Properties predicted by machine learning for materials that may not exist (not simulated directly).

amorphous SiO2/Tl3In interface | ML-r²SCAN (remark: a learned potential made the glass) | unrelaxed work of separation 0.09 J/m²
amorphous HfO2/crystalline TaWN2 interface | ML-r²SCAN (remark: a learned potential made the glass) | unrelaxed work of separation 1.36 J/m²
amorphous HfO2/PdAu interface | ML-r²SCAN (remark: a learned potential made the glass) | unrelaxed work of separation 0.90 J/m²
amorphous SiO2/Pt3Be interface | ML-r²SCAN (remark: a learned potential made the glass) | unrelaxed work of separation 0.64 J/m²
amorphous SiO2/Cd3Ta interface | ML-r²SCAN (remark: a learned potential made the glass) | unrelaxed work of separation 0.18 J/m²
amorphous HfO2/NbSc interface | ML-r²SCAN (remark: a learned potential made the glass) | unrelaxed work of separation 3.98 J/m²
amorphous HfO2/largely disordered Mg3Mo interface | ML-r²SCAN (remark: a learned potential made the glass) | unrelaxed work of separation 2.55 J/m²
amorphous HfO2/crystalline WYC2 interface | ML-r²SCAN (remark: a learned potential made the glass) | unrelaxed work of separation 2.65 J/m²
MnW on amorphous ZrO2 | ML-r²SCAN (remark: a learned potential made the glass) | unrelaxed work of separation 3.20 J/m²
amorphous SiO2/LuZr interface | ML-r²SCAN (remark: a learned potential made the glass) | unrelaxed work of separation 3.19 J/m²
amorphous HfO2/Os3Be interface | ML-r²SCAN (remark: a learned potential made the glass) | unrelaxed work of separation 2.87 J/m²
crystalline WZrC2 on amorphous HfO2 with 7 O/nm² between them | ML-r²SCAN (remark: a learned potential made the glass) | unrelaxed work of separation 2.52 J/m²
Ta3Al on amorphous ZrO2 | ML-r²SCAN (remark: a learned potential made the glass) | unrelaxed work of separation 2.89 J/m²
amorphous Al2O3/crystalline Sr3Si interface, with 4.5 interfacial O atoms per nm² | ML-r²SCAN (remark: a learned potential made the glass) | unrelaxed work of separation 2.58 J/m²
Au3W on amorphous SiO2 | ML-r²SCAN (remark: a learned potential made the glass) | unrelaxed work of separation 0.11 J/m²
amorphous Al2O3/Pt3Bi interface | ML-r²SCAN (remark: a learned potential made the glass) | unrelaxed work of separation 0.40 J/m²
PbRe on amorphous HfO2 with 4.5 O/nm² between them | ML-r²SCAN (remark: a learned potential made the glass) | unrelaxed work of separation 1.67 J/m²
amorphous Al2O3/largely disordered Au3Cr interface | ML-r²SCAN (remark: a learned potential made the glass) | unrelaxed work of separation 1.13 J/m²
crystalline Zr3Hf on amorphous ZrO2 | ML-r²SCAN (remark: a learned potential made the glass) | unrelaxed work of separation 4.42 J/m²
amorphous HfSiO4/Lu interface, with 2 interfacial O atoms per nm² | ML-r²SCAN (remark: a learned potential made the glass) | unrelaxed work of separation 3.63 J/m²
V3Ga on amorphous ZrO2 with 2 O/nm² between them | ML-r²SCAN (remark: a learned potential made the glass) | unrelaxed work of separation 3.15 J/m²
amorphous HfO2/crystalline Ni3Ag interface | ML-r²SCAN (remark: a learned potential made the glass) | unrelaxed work of separation 1.15 J/m²
amorphous SiO2/crystalline MnWC2 interface | ML-r²SCAN (remark: a learned potential made the glass) | unrelaxed work of separation 0.57 J/m²
amorphous Al2O3/SnTa interface, with 2 interfacial O atoms per nm² | ML-r²SCAN (remark: a learned potential made the glass) | unrelaxed work of separation 1.18 J/m²
amorphous Al2O3/RhSb interface | ML-r²SCAN (remark: a learned potential made the glass) | unrelaxed work of separation 0.12 J/m²
amorphous HfO2/GaLa interface, with 7 interfacial O atoms per nm² | ML-r²SCAN (remark: a learned potential made the glass) | unrelaxed work of separation 3.23 J/m²
amorphous Al2O3/crystalline NbTaC2 interface | ML-r²SCAN (remark: a learned potential made the glass) | unrelaxed work of separation 1.34 J/m²
crystalline W3AlC4 on amorphous HfO2 | ML-r²SCAN (remark: a learned potential made the glass) | unrelaxed work of separation 1.95 J/m²
amorphous HfO2/crystalline ZrRu interface | ML-r²SCAN (remark: a learned potential made the glass) | unrelaxed work of separation 3.55 J/m²
amorphous HfO2/crystalline Pb3ZrN4 interface, with 2 interfacial O atoms per nm² | ML-r²SCAN (remark: a learned potential made the glass) | unrelaxed work of separation 2.39 J/m²
amorphous HfO2/crystalline Al3Ti interface | ML-r²SCAN (remark: a learned potential made the glass) | unrelaxed work of separation 2.23 J/m²
amorphous Al2O3/LuNb interface | ML-r²SCAN (remark: a learned potential made the glass) | unrelaxed work of separation 3.57 J/m²